Predictions of a model fitted to DFT for known or invented materials (not calculations).

Calculations on the point defect O(N) in Zr3O3N2 in Cmcm, No. 63 with ML-DD-RSH-CAM (remark: further charges may be stable) yield a (+/0) donor level above the valence band of 4.45 eV.
With ML-r2SCAN with HSE06 band edges, we obtain for Mn on Ca's site in Ba2CaWO6 in I4/m (remark: further charges may be stable) a (+/0) donor level above the valence band of 2.85 eV.
Calculations on the point defect Ba(K) in potassium aluminum arsenide K3Al2As3 in P21/m, No. 11 with ML-HSE06 (remark: further charges may be stable) yield a (+/0) donor level above the valence band of 2.03 eV.
Calculations on interstitial Li in LuAc2AlO6 in R-3 with ML-DD-RSH-CAM (remark: further charges may be stable) yield a (+/0) donor level above the valence band of 6.75 eV.
With ML-HSE06, we obtain for Pt vacancy in PtS2 in R-3m (remark: further charges may be stable) a (+/0) donor level above the valence band of 0.56 eV.
With ML-DD-RSH-CAM, we obtain for the point defect Br(S) in Pd3P2S8 in P-3m1, No. 164 (remark: further charges may be stable) a (+/0) donor level above the valence band of 2.31 eV.
With ML-HSE06, we obtain for the point defect H(Se) in Cu2HgGeSeS3 in Cm, No. 8 (remark: further charges may be stable) a (+/0) donor level above the valence band of 0.88 eV.
Calculations on the point defect H(Te) in W3Te2Se4 in P-6m2, No. 187 with ML-r2SCAN+rVV10 with HSE06 band edges (remark: further charges may be stable) yield a (+/0) donor level above the valence band of 0.90 eV.